Q: What does ML-r2SCAN give for B3Y4 (space group Pmma, #51)?
A: The predicted band gap is 0.00 eV.

Task: estimate the ML-r2SCAN+rVV10 result for Sn(BrO4)2·8H2O (space group P2_1/c, #14).
Answer: predicted band gap 4.18 eV